Machine-learning estimates (not first-principles results).

With an ML model of a dielectric-dependent hybrid + SOC, we obtain for the NaNbO3–BiLuO3 heterointerface (substrate: LaScO3(001)) (remark: this method failed a lab check) a conduction band discontinuity ΔE_c (positive if higher in BiLuO3) of 1.4 eV.
With an ML model of a dielectric-dependent hybrid + SOC, we obtain for the YScO3–BaTiO3 heterointerface (substrate: PbTiO3(001)) (remark: this method failed a lab check) a conduction band discontinuity ΔE_c (positive if higher in BaTiO3) of -3.3 eV.
With an ML model of a dielectric-dependent hybrid + SOC, we obtain for the BiAl0.25Y0.75O3–NaSbO3 heterointerface (substrate: LaInO3(001)) (remark: this method failed a lab check) a conduction band discontinuity ΔE_c (positive if higher in NaSbO3) of -2.3 eV.
Calculations on β-AlIn0.5Ga0.5O3/β-Al1.5In0.25Ga0.25O3 on β-Ga2O3(−201) with an ML model of a dielectric-dependent hybrid + SOC (remark: this method failed a lab check) yield a conduction band discontinuity ΔE_c (positive if higher in β-Al1.5In0.25Ga0.25O3) of 0.7 eV.